Surrogate-model predictions

Fm-3m Ca(110) on Pm-3m Sc3InN(110) / surrogate r²SCAN+rVV10 / work of separation (WoS): 1.41 J/m^2
R-3m Ti5Al2C3(0001) on R-3 Ba2BiSbO6(0001) / surrogate r²SCAN+rVV10 (remark: this method failed a lab check: work of separation) / work of separation (WoS): 4.22 J/m^2
cubic SmRh (111)/tetragonal TiAl (001) stack / surrogate r²SCAN+rVV10 / work of separation (WoS): 4.2 J/m^2
P63/mcm Sc5Ge3(10-10) on Fm-3m K2SnCl6(110) / surrogate r²SCAN+rVV10 (remark: this method failed a lab check: work of separation) / work of separation (WoS): 2.01 J/m^2
C2/c Cu6Sn5(100) on Pm-3m Ni3Si(110) / surrogate r²SCAN+rVV10 / work of separation (WoS): 3.44 J/m^2
hexagonal BaAg5 (10-10)/cubic NbO (100) stack / surrogate r²SCAN+rVV10 / work of separation (WoS): 2.13 J/m^2
film of Ni (001) on PtCoO2 (11−20) / surrogate r²SCAN+rVV10 (remark: this method has passed no lab check, and failed one on pairs that react) / interfacial cleavage energy: 3.15 J/m^2
hexagonal MoS2 (0001)/hexagonal GaN (11-20) stack / surrogate r²SCAN+rVV10 / work of separation (WoS): 0.34 J/m^2
trigonal NiTe2 (0001)/cubic ZnS (111)A stack / surrogate r²SCAN+rVV10 (remark: this method failed a lab check: work of separation) / work of separation (WoS): 0.42 J/m^2
trigonal Ta2C (10-10)/hexagonal Ti2AlN (10-10) stack / surrogate r²SCAN+rVV10 / work of separation (WoS): 3.39 J/m^2
rhombohedral CrBr3 (0001)/hexagonal K3Sb (0001) stack / surrogate r²SCAN+rVV10 / work of separation (WoS): 0.38 J/m^2
Fm-3m Co2MnSi(110) on Pnma MoO3(100) / surrogate r²SCAN+rVV10 (remark: this method failed a lab check: work of separation) / work of separation (WoS): 1.32 J/m^2
TiSi2 (010) (Fddd)/trigonal PdTe2 (0001) stack / surrogate r²SCAN+rVV10 / work of separation (WoS): 1.33 J/m^2
film of Be (0001) on NiSi (111) / surrogate r²SCAN+rVV10 (remark: this method has passed no lab check, and failed one on pairs that react) / interfacial cleavage energy: 2.84 J/m^2
cubic Cu3Au (111)/rhombohedral Ti5Al2C3 (0001) stack / surrogate r²SCAN+rVV10 / work of separation (WoS): 4.03 J/m^2
hexagonal Ti3Al (0001)/hexagonal CuS (0001) stack / surrogate r²SCAN+rVV10 / work of separation (WoS): 4.21 J/m^2